compound & space group & theory & imaginary part of the interband dielectric function at 1.25 eV \\
\hline
LaMnTaGe$_2$ & I$\bar{4}$m2 & ML-r²SCAN & 21.4 \\
La$_3$NiZn & C2/m & ML-r²SCAN & 37.0 \\